However they are worded, all statements below give machine-learned estimates of the named method's results, not calculations or measurements. Some random noise has been added.

Surrogate r2SCAN+rVV10 predicts the impurity-modified work of separation for a film of Tl(0001) on TaSi2(10-11) (C40 structure) with 4.1 atoms/nm² of Mn at the interface (remark: this method has passed no lab check, and failed one on pairs that react) to be 1.59 J/m2.
Q: What is the surrogate r2SCAN+rVV10 work of adhesion (energy per area to part the interface into relaxed surfaces, leaving the impurity where the energy is lower) for the interface between Ag(001) and In2O3(0001) (corundum structure) containing 0.30 ML of H (remark: this method failed a lab check: a work of adhesion's change between two substrates)? A: 0.90 J/m².
For Os(0001) in contact with B-ended TiB2(0001) (aluminium diboride structure) across an interface containing 5.4e14 N atoms per square centimetre (remark: not checked against measurements), the relaxed work of adhesion expected from surrogate r2SCAN is 2.15 J/m².
Surrogate r2SCAN | an overlayer of In(101) on TiSi2(010) (C54 structure) with 3.7 Si atoms per square nanometre at the buried interface (remark: not checked against measurements) | work of separation after relaxation | 1.02 J/m²
In the case of the Au(001)/MgO(001) (rock salt structure) junction incorporating Cr impurities at 3.8e14 cm⁻² (remark: not checked against measurements), the relaxed separation work (lower of the values for leaving the impurity on the film or on the substrate) from surrogate r2SCAN is 0.4 J/m2.
Modelling the Ir(111)/rock salt-type TiN(110) interface after the addition of 7.9e14 atoms/cm² of H (remark: not checked against measurements) with surrogate r2SCAN, one finds that the relaxed work of separation (impurity left on the energetically preferred surface) is about 2.2 J/m2.
For the relaxed work of separation for the Ti(0001)/rutile-type SnO2(110) stack with 8.2e14 atoms/cm² of O between the layers (remark: this method failed a lab check: a work of adhesion's change between two substrates), the surrogate r2SCAN+rVV10 value is 4.9 J/m2.
Modelling a layer of Ga(010) on a substrate of rock salt-type ZrC(001) with B at a coverage of 1.11 ML sandwiched between them (remark: this method has passed no lab check, and failed one on pairs that react) with surrogate r2SCAN+rVV10, one finds that the film-substrate work of separation (including relaxation, with the impurity remaining on the surface where it is more stable) is about 1.9 J/m².
For the separation energy per unit area (after relaxation, impurity kept on the side that minimizes the energy) of Mo2C(101) (ζ-Fe2N structure) covered first with 8.3 C atoms per square nanometre and then with Co(0001) (remark: not checked against measurements), surrogate r2SCAN yields 3.9 J/m2.
For an interface holding 7.7 atoms/nm² of S between CuPd(110) and delafossite-type PtCoO2(01-12) (remark: this method has passed no lab check, and failed one on pairs that react), the relaxed work of separation expected from surrogate r2SCAN+rVV10 is 1.0 J/m2.
The predicted work of separation for an overlayer of Ce(111) on MoB(110) (α-MoB structure) with 1.3e15 H atoms per square centimetre at the buried interface (remark: not checked against measurements), using surrogate r2SCAN, is 2.5 J/m².
The work of separation obtained with surrogate r2SCAN+rVV10 for Sb(0001) on C-ended ζ-Fe2N-type W2C(110) with an amount of Cr equivalent to 0.62 ML where the two meet (remark: this method has passed no lab check, and failed one on pairs that react) is 1.4 J/m2.
In the case of Al3Sc(111) on C49-type TiSi2(001) with Mg at a coverage of 0.95 ML between them (remark: not checked against measurements), the work of separation (relaxed, with the impurity staying on whichever surface gives the lower energy) from surrogate r2SCAN is 1.5 J/m².
The work of separation (relaxed, with the impurity staying on whichever surface gives the lower energy) that surrogate r2SCAN+rVV10 assigns to Al(001) deposited over a sheet density of 9.5e14 S atoms per cm² on Ti-ended TiB2(0001) (aluminium diboride structure) (remark: this method has passed no lab check, and failed one on pairs that react) is 1.3 J/m2.
The surrogate r2SCAN+rVV10 result for the relaxed separation work (lower of the values for leaving the impurity on the film or on the substrate) of the Y(0001)/HfO2(210) (polar orthorhombic hafnia structure) boundary decorated with 9.6e14 atoms/cm² of Mn (remark: this method failed a lab check: a work of adhesion's change between two substrates) is about 2.54 J/m2.
Using surrogate r2SCAN+rVV10, we find that the relaxed separation energy per unit area for Al(111) in contact with C49-type HfSi2(101) across an interface containing H at a dose of 1.3e15 cm^-2 (remark: this method has passed no lab check, and failed one on pairs that react) is 1.2 J/m2.
As for CuAu(101) deposited over B at 1/2 monolayer coverage on Ta2Si(112) (CuAl2 structure) (remark: not checked against measurements), the work of separation (relaxed separated slabs minus the joined interface, per unit area, with the impurity on its preferred side) with surrogate r2SCAN comes out at 2.1 J/m².
The work of separation after relaxation that surrogate r2SCAN+rVV10 assigns to Al(001) on Mo2C(110) (ζ-Fe2N structure) with 8.4 Al atoms per square nanometre trapped beneath the film (remark: this method has passed no lab check, and failed one on pairs that react) is 2.34 J/m².
